Estimates, from a fitted model

Sb2Te1.61O1.39 exhibits an ML-estimated band gap of 0.67 eV.

H₆C₂SeCl₃Au exhibits an ML-estimated band gap of 2.28 eV.

Co2TeO2 [I4/mmm] exhibits an ML-estimated band gap of 1.10 eV.

Zn0.98Mg0.02O exhibits an ML-estimated band gap of 3.12 eV.

Ga2FeS3O exhibits an ML-estimated band gap of 1.47 eV.

Cu2 Ge1 Mg1 Se3 Te1 exhibits an ML-estimated band gap of 1.40 eV.

CuIn0.48Lu0.52Se2 exhibits an ML-estimated band gap of 1.73 eV.

Na2 O6 S1 Te1 exhibits an ML-estimated band gap of 4.65 eV.